Ho2B2Ba (space group Cmmm) was studied in ML-r2SCAN, where its density of states at the Fermi level with spin-orbit coupling equals 0.71 per eV per atom. Li2Fe5Si5O16 (space group P1) was studied in ML-r2SCAN+U+rVV10 shifted to the HSE06 gap, where its α_dir(589 nm) equals 0.0 per μm. monoclinic HfTa2W8 (space group No. 12) was studied in ML-r2SCAN, where its Im ε_inter at ħω = 5 eV equals 19.4. monoclinic CeNpPS (space group No. 4) was studied in ML-r2SCAN+rVV10, where its spontaneous magnetization equals 0.570 T. the (112) tetragonal Dy2Zn4InMg3 surface (space group No. 115) was studied in ML-r2SCAN, where its direction-averaged surface stress (tensile positive) equals 0.86 N/m. Within ML-r2SCAN, cubic Ca3HoPd4 (space group No. 229) is found to have a mean ε2 over 800–2500 nm (interband only, no Drude term) of 32.4. monoclinic LiTlHgS2 (space group No. 12) (calculated at 300 K) was studied in ML-r2SCAN+rVV10, where its frequency at which the normalised accumulated lattice thermal conductivity reaches 50% equals 27.7 cm-1. hexagonal Hf2FeCr3 (space group No. 194) was studied in ML-r2SCAN, where its resistivity × MFP, worst axis equals 24.7 ×10⁻¹⁶ Ω m².